# Learned estimates of DFT results for possibly hypothetical materials

[ML-DD-RSH-CAM] ThTi2O5 (Pnma), O_{i} (remark: further charges may be stable): (+/0) donor level above the valence band = 0.85 eV
[ML-r2SCAN+rVV10 with HSE06 band edges] CaHgSe2 (P3m1), Se_{i} (remark: further charges may be stable): (+/0) donor level above the valence band = 0.42 eV
[ML-r²SCAN] YPt4Ga (Cmcm): formation energy from the elements = -0.92 eV/atom
[ML-r2SCAN+rVV10] CaGeN2(110) (I-42d) with an Ag3PS4(010) (Pmn21) overlayer (remark: this method failed a lab check): work of interfacial separation = 0.88 J/m^2
[ML-r²SCAN] Mn4Si5Zn (P4/mmm): compression modulus = 189 GPa
[ML-r2SCAN with hybrid band edges] GaN with an amorphous Si0.7Nb0.3O2.15 overlayer (remark: a learned potential made the glass; this method failed a lab check): conduction band lineup (Si0.7Nb0.3O2.15 measured from GaN) = 1.89 eV
[ML-r2SCAN+rVV10] CoSi2(111) (Fm-3m) with a Ga2O3(01-12) (R-3c) overlayer (remark: this method failed a lab check): work of interfacial separation = 2.12 J/m^2
[ML-r²SCAN] Ca4La2Cu2O9 (P-4n2): effective mass of holes = 0.85 mₑ
[ML-r²SCAN] Ca2Ti3Se8 (Pmmn), temperature: 300: isotope-pure κ_ph at room temperature, averaged over directions (BTE, r2SCAN) = 1.50 W m-1 K-1
[ML-HSE06] Ni5FeO8 (F-43m): predicted energy band gap = 0.00 eV
[ML-r2SCAN+U] Cr4Zr3NbF24 (Pm): predicted energy band gap = 0.98 eV
[an ML model of the study of adsorption in HSE06+D4 (starting from r2SCAN's structures)] Y3Mo5N12 (Ia-3d), (110) facet: adsorption energy E_ads of OH calculated using HSE06 with the D4 dispersion correction = -1.83 eV
[ML-r2SCAN with HSE06 band edges] scandium molybdate (Pbcn), Sc_{i}, growth conditions most conducive to defect formation (remark: further charges may be stable): defect formation energy at mid-gap = 0.37 eV
[ML-r2SCAN+rVV10] monolayer MoSe2 on NiSi2(111): W_ad (unrelaxed) = 0.39 J/m^2
[ML-r²SCAN] Sc2Zn4Si11Ni6 (P-3m1), (11-23) facet: electron work function = 4.48 eV
[ML-RPBE] TiInGa6 (P4/mmm), (112) surface: RPBE-calculated nitrogen adsorption energy ΔE_N* = -0.06 eV
[ML-HSE06] CsDyZnSe3 (Cmcm), V_{Se} (remark: further charges may be stable; 4f levels left out): (+/0) donor level above the valence band = 1.37 eV
[ML-r²SCAN] amorphous Lu41Si30In15Ga14 oxide (remark: a learned potential made the glass): static dielectric constant = 11.2
[ML-r²SCAN] Nb3Pb on amorphous HfSiO4 (remark: a learned potential made the glass; this method failed a lab check): Φ_m,eff = 4.36 eV
[ML-r2SCAN+rVV10] Ge5Se2 (P1): intraband plasma frequency = 0.76 eV
[ML-r²SCAN] K3IrSn4 (Pmmn) (remark: without LO-TO splitting): maximum zone-center phonon frequency (no LO-TO splitting) = 192 cm-1
[ML-HSE06] Na6MgAl4Si13O36 (C2): electronic part of the relative permittivity (ε_el) = 2.44
[ML-r²SCAN] FeCo2N3 (Pnma): predicted energy band gap = 0.00 eV
[ML-r²SCAN] amorphous Al2O3 covered by AgOs (remark: a learned potential made the glass): W_sep (unrelaxed) = 0.64 J/m^2
[ML-r²SCAN] CaNi4C (P6/mmm): room-temperature resistivity = 29.0 uOhm cm
[ML-r²SCAN] Cs3LiV2O7 (C2/m): effective mass of holes = 12.5 mₑ
[ML-HSE06] CaIn2Se4 (P4332): predicted energy band gap = 2.23 eV
[ML-r2SCAN+D3] non-crystalline Si16Sb10As12Te62 (remark: a learned potential made the glass): predicted bandgap without tail states = 1.15 eV
[ML-HSE06+SOC] GaAsP (P fraction 0.3125)/Hg0.0625Mg0.9375S0.8125Se0.1875 heterojunction grown on Si(001) (remark: this method failed a lab check): conduction band lineup (Hg0.0625Mg0.9375S0.8125Se0.1875 measured from GaAs0.6875P0.3125) = -0.14 eV
[ML-r²SCAN] Hf2NbB6 (Pbam), (100) facet: E_surf = 3.10 J/m^2
[ML-r²SCAN] Li16MgBe7Sn8S32 (Pmn21), temperature: 300 K: κ_lat without phonon-isotope scattering = 5.0 W m-1 K-1
[ML-r2SCAN+rVV10 with HSE06 band edges] Mo(110)–Si3N4(10−10) (β-silicon nitride structure) interface: n-type Schottky barrier height = 3.24 eV